Estimates, from a fitted model

# ML-estimated linear thermal expansion coefficient [10⁻⁶/K]; ML-estimated thermal conductivity [W/m·K]; ML-estimated Young's modulus [GPa]; ML-estimated atomic volume [Å^3]; ML-estimated highest phonon frequency [cm-1]
FeGeIr: 11.2, 4.37, 179, 13.67, 278
C2SiZr3: 7.8, 27.8, 298, 14.82, 613
cobalt monofluoride (CoF): 14.1, 12.2, 88, 11.43, 330
C8Na: 12.0, 92, 180, 10.57, 1589
Ba12Ho: 20.4, 3.38, 13.9, 60.4, 101
Co0.88Ba1.12O: 14.7, 1.83, 59, 21.7, 510
Ba2LaTaO6: 7.1, 1.76, 126, 16.06, 779
Li0.08K1.92O (space group Pn-3m): 29.5, 1.96, 34.0, 21.8, 301
Mn2Nb2O7 (space group Fd-3m): 6.9, 2.28, 158, 11.81, 798
NSnZr2: 9.1, 24.5, 187, 17.10, 494
Ge0.84Fe0.16: 15.9, 9.2, 141, 16.87, 281
Ge2K6O7: 22.0, 1.78, 43.0, 18.06, 733
Cd0.92Mg0.08O: 11.6, 5.2, 108, 13.44, 472
FeO6W2Zn: 7.1, 3.70, 172, 11.03, 742
Zn2.99Tb0.01Sb2 (space group P-3m1): 19.0, 2.21, 46.2, 23.7, 187
BrO3: 45.5, 2.85, 25.2, 15.82, 976
Ca4YIn3O10: 9.9, 2.22, 139, 13.83, 668
In2Ta: 10.9, 13.0, 134, 21.7, 205
Li0.3Mg0.7Ag0.95Sb: 19.8, 9.6, 60, 22.4, 247
Pt0.1Ir0.9: 6.7, 85, 438, 14.22, 197
tungsten tetrachloride (WCl4): 21.8, 3.70, 27.1, 24.2, 434
HfMo2S8: 12.9, 1.95, 41.5, 23.1, 527
P4Sn3: 11.2, 5.1, 77, 22.5, 343
C2NdO2: 12.5, 4.31, 90, 13.39, 1972